These calculated values have been blurred a little, so none is exact

| Formula | Symmetry | System | Theory | Remark | Result |
|---|---|---|---|---|---|
| monoclinic HfO2 | P21/c | Sc_Hf-Sc_Hf complex | approximate HSE06 | - | fixed-charge binding energy (q = -2) -0.25 eV |
| α-Al2O3 | R-3c | Zn-on-Al substitution next to a single Ga atom replacing Al | approximate HSE06 | - | pair binding energy (Ga_Al(0) + Zn_Al(+1) → Ga_Al–Zn_Al(+1)) -0.02 eV |
| monoclinic ZrO2 | P21/c | magnesium replacing a zirconium atom next to an yttrium atom occupying a zirconium site | approximate HSE06 | - | binding energy in the neutral charge state 0.49 eV |
| 4H-SiC | - | boron on the silicon site paired with substitutional magnesium on the silicon sublattice | approximate HSE06 | B_Si–Mg_Si can rearrange into a lower defect | binding energy of the -2 complex 0.02 eV |
| HfZrO4 | Pc | Mg on the Hf site paired with a Sc_Hf substitution, an ordered alloy | approximate HSE06 | the host may rearrange around Mg_Hf–Sc_Hf(+2); the host may rearrange around Mg_Hf(+1); a lower state of Mg_Hf(+1) may be missing; the host may rearrange around Sc_Hf(+1) | fixed-charge binding energy (q = +2) 0.87 eV |
| low quartz (SiO2) | - | complex of substitutional Hf on the Si site and Ga at a site normally held by Si at nearest-neighbour separation | approximate HSE06 | Ga_Si–Hf_Si(+1) has rearranged away from the named sites; the host may rearrange around Ga_Si–Hf_Si(+1) | charge-conserving binding energy for Ga_Si(+1) + Hf_Si(0) → Ga_Si–Hf_Si(+1) 0.29 eV |
| wurtzite GaN | P63mc | nearest-neighbour pair of one F atom in place of a host N atom and Al at a site normally held by Ga | approximate HSE06 | - | binding energy (positive if they attract) (Fermi level at the valence band's top) -0.12 eV |